Values estimated by a neural network (not calculations):

1. Sc5Be6 (space group R32, no. 155): ML-DFT (r2SCAN) ħω_p 2.90 eV
2. Mg2HfZn9 (space group R-3m, no. 166): ML-DFT (r2SCAN) ħω_p 4.40 eV
3. Ti2CuAu2 (space group P21/m): ML-DFT (r2SCAN) ħω_p 2.43 eV
4. La4Pd3Ge (space group Immm): ML-DFT (r2SCAN) ħω_p 2.77 eV